ML-r2SCAN predicts that a (001)-oriented Na1 O4 V1 Zn1 surface (No. 61) has an occupied surface-state level above the bulk VBM of 0.263 eV.

ML-r2SCAN gives a (001)-oriented Ba1 Ge1 O8 P2 surface (No. 53) an occupied surface-state level above the bulk VBM of 0.316 eV.

ML-r2SCAN predicts that the (100) surface of SrTiO3 (P21/m) has an occupied surface-state level above the bulk VBM of 0.210 eV.

ML-r2SCAN gives a (100)-oriented Hf1 O3 Sr1 surface (No. 62) an occupied surface-state level above the bulk VBM of 0.459 eV.

ML-r2SCAN predicts that a (211)-oriented Cs4 F10 Mg3 surface (No. 10) has an occupied surface-state level above the bulk VBM of 0.414 eV.

ML-r2SCAN predicts that the (100) surface of Ta2O5 (C2/m) has an occupied surface-state level above the bulk VBM of 0.96 eV.

ML-r2SCAN predicts that the (10-10) surface of CoGaO3 (P63cm) has an occupied surface-state level above the bulk VBM of 0.330 eV.

ML-r2SCAN predicts that a (111)-oriented B4 Ca1 O7 surface (No. 15) has an occupied surface-state level above the bulk VBM of 0.391 eV.